A fitted model's guesses for known or invented materials (not first-principles results).

Formula & Symmetry & Method & gap to the next-higher conduction band [eV] \\
\hline
PrV16Bi3H4O48 & #67 & ML-r2SCAN meta-GGA & 0.03 \\